Calculated results with some random noise added

| compound | symmetry | system | method | remark | result |
|---|---|---|---|---|---|
| gallium mononitride (GaN) | - | O_N-S_N complex | approximate DFT-HSE06 | - | pairing energy (positive means attraction) for (O_N–S_N)⁰ from O_N⁺ + S_N⁺ + 2 e⁻ -0.19 eV |
| elemental silicon (Si) | - | H interstitial migration, charge state -1 | approximate DFT-r2SCAN | - | migration barrier for 3D diffusion 0.27 eV |
| monoclinic HfO2 | P21/c | C on O's site next to La on Hf's site | approximate DFT-HSE06 | - | pairing energy (positive means attraction) for (C_O–La_Hf)²⁺ from C_O³⁺ + La_Hf⁻ 1.06 eV |
| 4H-carborundum | - | Sc_Si-Hᵢ complex | approximate DFT-HSE06 | - | pairing energy (positive means attraction) for neutral defects 3.48 eV |
| indium gallium zinc oxide (InGaZnO₄) | #10 | Sn_Ga-Oᵢ complex, alloy in an ordered configuration | approximate DFT-HSE06 | Sn_Ga–O_i(+1) is lower with its parts further apart | (+/−) CTL above the VBM 2.46 eV |
| α-Al2O3 | R-3c | C on O's site next to Zr on Al's site | approximate DFT-HSE06 | - | (3+/2+) CTL above the VBM 2.16 eV |
| ordered Hf₀.₅Zr₀.₅O₂ | #7 | Ta_Hf-Oᵢ complex, alloy in an ordered configuration | approximate DFT-HSE06 | the host may rearrange around Ta_Hf–O_i(+3) | (3+/+) CTL above the VBM 0.76 eV |
| alpha-quartz silicon(IV) oxide | #154 | As_Si-Zr_Si complex | approximate DFT-HSE06 | - | pairing energy (positive means attraction) for neutral defects 0.08 eV |